Rough figures, taken from calculations and perturbed at random

With approximate HSE06, we obtain for Ca on Zr's site next to Ti on Zr's site in monoclinic ZrO2 (P21/c) a transition level above valence band (-2/-3) of 4.46 eV.
With approximate HSE06, we obtain for the S_O-F_i complex in alpha-quartz SiO2 (P3221) (remark: S_O–F_i(+3) can rearrange into a lower defect; S_O–F_i(+3) may not be converged; the host may rearrange around S_O–F_i(+3); S_O(+2) may not be converged; the host may rearrange around S_O(+2); F_i(+1) can rearrange into a lower defect; F_i can rearrange into a lower defect) an association energy for S_O(+2) + F_i(+1) → S_O–F_i(+3) of 2.1 eV.
With approximate HSE06, we obtain for the Be_Si-N_C pair in 4H-SiC a pair binding energy (Be_Si(-1) + N_C(+1) → Be_Si–N_C(0)) of 1.47 eV.
Calculations on a H_i interstitial beside a vacant Ga site in wurtzite GaN (P63mc) with approximate HSE06 yield a neutral complex dissociation energy of 5.65 eV.
Calculations on a single F interstitial and S substituting for O side by side in monoclinic HfO2 with approximate HSE06 (remark: S_O–F_i(+3) can rearrange into a lower defect; S_O–F_i can rearrange into a lower defect; the host may rearrange around S_O–F_i(+3); F_i can rearrange into a lower defect) yield a binding energy (attraction positive) for S_O(+4) + F_i(-1) → S_O–F_i(+3) of 2.32 eV.
With approximate HSE06, we obtain for In substituting for Si as a nearest neighbour of a single C atom replacing Si in silicon a charge-neutral pair binding energy of 0.59 eV.
Calculations on a single La atom replacing Zr paired with substitutional Sr on the Hf site at nearest-neighbour distance in Hf0.5Zr0.5O2 in hafnia's polar orthorhombic form, with Hf and Zr in alternate (001) planes with approximate HSE06 (remark: the host may rearrange around La_Zr–Sr_Hf(+1)) yield a (+1/0) level measured from the valence band maximum of 0.3 eV.
Calculations on oxygen substituting for nitrogen paired with oxygen at a nitrogen site in wurtzite AlN (P63mc) with approximate HSE06 yield a pair binding energy for a Fermi level at the valence band's top of -0.52 eV.
With approximate HSE06, we obtain for the La_Al substitutional defect next to the La-on-Al substitution in α-Al2O3 a thermodynamic charge transition level (+1/0) from the valence band of 0.53 eV.
With approximate HSE06, we obtain for Sn occupying one Ga site paired with the Ga_As substitutional defect at nearest-neighbour distance in zinc-blende GaAs (remark: Ga_As–Sn_Ga(+1) can rearrange into a lower defect; Ga_As–Sn_Ga(0) can rearrange into a lower defect) a location of ε(+1/0) above the valence band edge of 0.32 eV.
Calculations on Zr substituting for Ga beside Sn replacing a Ga atom in beta-Ga2O3 (C2/m) with approximate HSE06 (remark: at or just beyond a band edge in HSE06) yield a +2/0 ionization level above the VBM of 3.89 eV.
With approximate HSE06, we obtain for W substituting for In paired with Mg occupying one Zn site at nearest-neighbour distance in InGaZnO4 (P2/m) (an ordered alloy) a binding energy (positive if they attract) (Mg_Zn(0) + W_In(+1) → Mg_Zn–W_In(+1)) of 0.21 eV.